Machine-learning estimates, not calculations

{"formula": "o-HfO2", "sg": "Pca21", "case": "Lu substituting for Hf paired with W on the Hf site", "xc": "surrogate HSE06", "binding energy (positive if they attract) (between neutral defects) [eV]": 3.15}
{"formula": "bulk 2H-WS2", "case": "phosphorus in place of one sulfur atom paired with substitutional titanium on the tungsten sublattice", "xc": "ML-HSE06", "pair binding energy for a Fermi level at the conduction band's bottom [eV]": -1.33}
{"formula": "HfZrO4", "sg": "Pc", "case": "Zn on Zr's site next to interstitial Li, an ordered alloy", "xc": "ML-estimated HSE06", "pair binding energy (Zn_Zr(-1) + Li_i(+1) → Zn_Zr–Li_i(0)) [eV]": 0.83}
{"formula": "4H-SiC", "case": "complex of substitutional S on the Si sublattice and a Ni_i interstitial", "xc": "ML-HSE06", "pair binding energy for a Fermi level at the valence band's top [eV]": -0.91}